- WLa3N5 in I4/mcm: ML-r2SCAN meta-GGA enthalpy of formation -1.4 eV atom⁻¹
- amorphous Mg44Al26La19Hf11 oxynitride with 82% N: ML-r²SCAN+rVV10 (remark: a learned potential made the glass) ρ 4.8 g/cm³
- CeBa2Li2Se5 in C2/m: ML-HSE06 hybrid DFT predicted bandgap 1.7 eV
- NiCs2Se16 in P-4b2, temperature: 300: ML-r²SCAN+rVV10 r2SCAN-BTE orientationally averaged lattice thermal conductivity at 300 K in the isotopically pure limit 0.30 W/mK